| compound | symmetry | system | method | remark | result |
|---|---|---|---|---|---|
| Al0.125Ga0.875N/In0.3125Ga0.6875N, (0001) orientation, at the in-plane lattice constant of Mg0.375Zn0.625O | - | - | ML-HSE06 + SOC | this method failed a lab check | hole barrier from the first layer into the second -0.37 eV |
| Tm2MgZn3Pt4 | P1 | - | ML-r²SCAN | - | energy of formation -0.92 eV/atom |
| Sc2CuV2O12P2 | P21/c | T = 300 K | ML-r²SCAN | - | isotopically pure lattice thermal conductivity 3.14 W/(m K) |
| PbFeS4B | Pnma | - | ML-r²SCAN+U and HSE06 | - | electronic permittivity 8.4 |
| Fe11Cr2Al4HfY | P4/m | - | ML-r²SCAN | - | bulk modulus 120 GPa |
| Mo5Sb(001) surface | P4/mmm | - | ML-r²SCAN | - | surface energy 0.32 J/m2 |
| Ba2LaZrCl11 | C2/c | - | ML-r²SCAN+rVV10 | - | mean electron mass 10.3 m_e |
| AlGaRuCo(110) surface | F-43m | - | ML-r²SCAN | - | adsorption energy of H by r2SCAN -0.68 eV |